A fitted model's guesses for real and hypothetical materials:

When Pmmn CuTe(001) on I-4 Cu2ZnGeTe4(100) is calculated with ML-r²SCAN+rVV10 (remark: this method failed a lab check), the work of separation is 0.2 J/m².

When fcc Ac (100) covered by bcc Mo (100) is calculated with ML-r²SCAN+rVV10 (remark: this method failed a lab check), the work of separation is 2.6 J/m².

We ran ML-r²SCAN+rVV10 on cubic SrO (100) covered by cubic NaCl (100) (remark: this method failed a lab check) and found that its work of separation is 0.3 J/m².

When zinc-blende AlSb (111)B covered by tetragonal Ba2TiSi2O8 (100) is calculated with ML-r²SCAN+rVV10 (remark: this method failed a lab check), the work of separation is 1.1 J/m².

We ran ML-r²SCAN+rVV10 on Pa-3 SrN2O6(100) on Fd-3m Ge(110), fit 3 (remark: this method failed a lab check) and found that its work of separation is 0.4 J/m².

We ran ML-r²SCAN+rVV10 on rhombohedral CaMgC2O6 (10-11) covered by cubic RhSi (110) (remark: this method failed a lab check) and found that its work of separation is 0.5 J/m².

When CaFe2O4-type SrY2O4 (001) covered by orthorhombic InI (111) is calculated with ML-r²SCAN+rVV10 (remark: this method failed a lab check), the work of separation is 0.7 J/m².

When antifluorite Mg2Si (110) covered by tetragonal PdHg (110), fit 2 is calculated with ML-r²SCAN+rVV10 (remark: this method failed a lab check), the work of separation is 1.9 J/m².